| Crystal | Theory | Remark | Result |
|---|---|---|---|
| amorphous MgSiTaOxNy (Mg:Si:Ta = 46:34:20, O:N = 65:35) | ML-DFT-HSE06 | a learned potential made the glass | estimated bandgap with tail states 3.84 eV |
| amorphous Ga0.24Ge0.11Sb0.08Se0.08S0.49 | ML-r2SCAN+D3 | a learned potential made the glass | estimated E_g (without band tails) 2.06 eV |
| amorphous Si90Sc10 oxynitride with 22% N | ML-DFT-HSE06 | a learned potential made the glass | estimated bandgap with tail states 4.55 eV |
| amorphous Si0.76Ta0.24O2.12 | ML-DFT-r2SCAN | a learned potential made the glass | estimated bandgap with tail states 4.26 eV |
| amorphous Mg0.4Si0.32Y0.28O1.46 | ML-DFT-r2SCAN | a learned potential made the glass | estimated bandgap with tail states 4.33 eV |
| amorphous As46Sr38Ta16 oxide | ML-DFT-HSE06 | a learned potential made the glass | estimated bandgap with tail states 4.81 eV |
| amorphous Ge46Si6Ga12Se36 | ML-r2SCAN+D3 | a learned potential made the glass | estimated E_g (without band tails) 1.41 eV |
| amorphous Ga0.2Si0.12Te0.68 | ML-r2SCAN+D3 | a learned potential made the glass | estimated E_g (without band tails) 1.14 eV |
| amorphous Si0.69La0.26Mg0.05O1.82 | ML-DFT-r2SCAN | a learned potential made the glass | estimated bandgap with tail states 4.50 eV |
| amorphous Ga0.09Ge0.28Te0.63 | ML-r2SCAN+D3 | a learned potential made the glass | estimated E_g (without band tails) 0.95 eV |
| amorphous As17Sb20Ga11Te42Se10 | ML-r2SCAN+D3 | a learned potential made the glass | estimated E_g (without band tails) 1.13 eV |
| amorphous As–Se (40 at.% As and 60 at.% Se) | ML-r2SCAN+D3 | a learned potential made the glass | estimated E_g (without band tails) 1.69 eV |
| amorphous SiLaOxNy (Si:La = 70:30, O:N = 62:38) | ML-DFT-r2SCAN | a learned potential made the glass | estimated bandgap with tail states 3.25 eV |
| amorphous GeScOxNy (Ge:Sc = 83:17, O:N = 72:28) | ML-DFT-HSE06 | a learned potential made the glass | estimated bandgap with tail states 3.68 eV |
| amorphous SiLaAlOxNy (Si:La:Al = 78:15:7, O:N = 62:38) | ML-DFT-HSE06 | a learned potential made the glass | estimated bandgap with tail states 4.40 eV |
| amorphous SiAlScLaOxNy (Si:Al:Sc:La = 39:32:21:8, O:N = 61:39) | ML-DFT-r2SCAN | a learned potential made the glass | estimated bandgap with tail states 3.05 eV |
| amorphous Ge0.05As0.13Te0.82 | ML-DFT-HSE06 | a learned potential made the glass | estimated E_g (without band tails) 1.19 eV |
| amorphous As33Ge9Se58 | ML-r2SCAN+D3 | a learned potential made the glass | estimated E_g (without band tails) 1.74 eV |
| amorphous Ge0.33Si0.23S0.44 | ML-DFT-HSE06 | a learned potential made the glass | estimated E_g (without band tails) 2.10 eV |
| amorphous La56Si37Ta7 oxide | ML-DFT-HSE06 | a learned potential made the glass | estimated bandgap with tail states 5.50 eV |
| amorphous Al57Ti31Sb12 oxide | ML-DFT-r2SCAN | a learned potential made the glass | estimated bandgap with tail states 3.06 eV |
| amorphous SiLaOxNy (Si:La = 87:13, O:N = 82:18) | ML-DFT-HSE06 | a learned potential made the glass | estimated bandgap with tail states 4.73 eV |
| amorphous Sb67Y33 oxide | ML-DFT-r2SCAN | a learned potential made the glass | estimated bandgap with tail states 2.90 eV |
| amorphous Si81Mg19 oxide | ML-DFT-r2SCAN | a learned potential made the glass | estimated bandgap with tail states 4.57 eV |
| amorphous Sb23Ga7Te70 | ML-DFT-HSE06 | a learned potential made the glass | estimated E_g (without band tails) 1.18 eV |
| amorphous Si58Al42 oxynitride with 28% N | ML-DFT-HSE06 | a learned potential made the glass | estimated bandgap with tail states 4.60 eV |
| amorphous Si–Sb (80 at.% Si and 20 at.% Sb) | ML-r2SCAN+D3 | a learned potential made the glass | estimated E_g (without band tails) 1.51 eV |
| amorphous As0.13Te0.78S0.09 | ML-r2SCAN+D3 | a learned potential made the glass | estimated E_g (without band tails) 0.91 eV |
| amorphous Y0.44Ti0.32Si0.24O1.78 | ML-DFT-HSE06 | a learned potential made the glass | estimated bandgap with tail states 4.58 eV |
| a-SiTiOx (Si:Ti = 99:1) | ML-DFT-HSE06 | a learned potential made the glass | estimated bandgap with tail states 6.13 eV |
| amorphous Si52Sc36Al12 oxide | ML-DFT-HSE06 | a learned potential made the glass | estimated bandgap with tail states 5.59 eV |
| amorphous Ti0.7Mg0.26Ta0.04O1.76 | ML-DFT-HSE06 | a learned potential made the glass | estimated bandgap with tail states 3.99 eV |